amorphous W60Y40 by ML-r2SCAN meta-GGA (remark: a learned potential made the glass) → E_form 0.43 eV/atom